Task: estimate the ML-HSE result for TaRuBaO₆ in P2₁/c, #14.
Answer: predicted bandgap energy 2.57 eV

Task: estimate the ML-r²SCAN result for ZnMgSe₂ in P4̄m2, #115.
Answer: isotopically pure average lattice thermal conductivity at 300 K (r2SCAN, BTE) 15.4 W/m·K